{"compound": "La2Au4ZnSi3", "space_group": "P-4m2", "method": "ML-DFT (r2SCAN)", "predicted band gap [eV]": 0.00}
{"compound": "Dy3Sb5O12", "space_group": "I-43m", "method": "ML-r2SCANh", "formation energy [eV atom⁻¹]": -2.43}
{"compound": "BaAgIn2", "space_group": "Cmcm", "method": "ML-DFT (r2SCAN)", "electron-phonon resistivity at 300 K [micro-ohm cm]": 39.6}
{"compound": "melt-quenched amorphous TePbZnLaOx (Te:Pb:Zn:La = 40:30:18:12)", "method": "ML-DFT (r2SCAN)", "remark": "a learned potential made the glass", "total dielectric constant (electronic + ionic)": 18.4}
{"compound": "melt-quenched amorphous TiYAlOx (Ti:Y:Al = 67:21:12)", "method": "ML-r2SCAN with HSE06's shift", "remark": "a learned potential made the glass; this method failed a lab check", "predicted Tauc gap [eV]": 4.20}
{"compound": "AlGe4C4N (010)", "space_group": "Cmc21", "method": "an ML model of the study of adsorption in HSE06+D4 (starting from r2SCAN's structures)", "E_ads of OH (HSE06+D4) [eV]": -0.24}
{"compound": "GaV2F12", "space_group": "P-1", "method": "ML-r2SCAN+rVV10 and HSE06", "static relative permittivity": 6.6}
{"compound": "Sr2Ir5AlC2 (311)", "space_group": "P4/mbm", "method": "ML-DFT (r2SCAN)", "WF [eV]": 3.34}
{"compound": "melt-quenched amorphous Zr–Sb–Te–Se (44 at.% Zr, 11 at.% Sb, 21 at.% Te and 24 at.% Se)", "method": "ML-DFT (r2SCAN)", "remark": "a learned potential made the glass", "total dielectric constant (electronic + ionic)": 21.4}
{"compound": "Sn6ScIn5", "space_group": "P42/mmc", "method": "ML-DFT (r2SCAN)", "compression modulus [GPa]": 51.4}
{"compound": "C24H24N2O12", "space_group": "P-1", "method": "ML-DFT (r2SCAN)", "remark": "without LO-TO splitting", "highest optical phonon frequency at Γ [1/cm]": 3398}
{"compound": "Sm4Ge3S12 (11-23)", "space_group": "R3c", "method": "ML-RPBE", "RPBE-calculated hydrogen adsorption energy ΔE_H* [eV]": 0.14}
{"compound": "Ba2Ca3Ga5Si5H5", "space_group": "P3m1", "method": "ML-DFT (r2SCAN)", "compression modulus [GPa]": 55}
{"compound": "As3BrCl3O3F26", "space_group": "Pna21", "method": "ML-r2SCAN+rVV10", "predicted band gap [eV]": 1.62}
{"compound": "tetragonal YVO4(110) grown on monoclinic Y2SiO5(10-1)", "method": "ML-r2SCAN+rVV10 with HSE06 band edges", "valence-band edge of the film above that of the substrate [eV]": -0.55}
{"compound": "CaTa2O6", "space_group": "P-3", "method": "ML-DFT (r2SCAN)", "static relative permittivity": 16.0}
{"compound": "Sr2IrTaO6", "space_group": "P21/c", "method": "ML-DFT (r2SCAN)", "modulus of elasticity in shear [GPa]": 74}
{"compound": "C11H17N3O3 (11-1)", "space_group": "Pc", "method": "ML-DFT (r2SCAN)", "ionization energy [eV]": 5.33}
{"compound": "TiRh3/InAlAs2(001) Schottky contact", "method": "ML-r2SCAN with HSE06 band edges", "remark": "this method failed a lab check", "n-type Schottky barrier height [eV]": 0.62}
{"compound": "Bi4ZrSi5O18 (010)", "space_group": "Pm", "method": "ML-DFT (r2SCAN)", "surface energy σ [J m⁻²]": 0.89}
{"compound": "NbNi2S3 bilayer", "method": "ML-r2SCAN+rVV10", "remark": "this method failed a lab check", "interfacial work of separation [J m⁻²]": 0.359}
{"compound": "Au3Cu/CdSe(10-10) Schottky contact", "method": "ML-DFT (r2SCAN)", "interfacial energy per unit area (γ_int) [J m⁻²]": 0.67}
{"compound": "cubic La2O3(110) grown on orthorhombic FeAs2(010)", "method": "ML-r2SCAN+rVV10 with HSE06 band edges", "valence-band edge of the film above that of the substrate [eV]": -1.57}
{"compound": "amorphous Sc32La28Al21Ag19 oxide", "method": "ML-r2SCAN+rVV10", "remark": "a learned potential made the glass", "density (d) [g/cm3]": 5.22}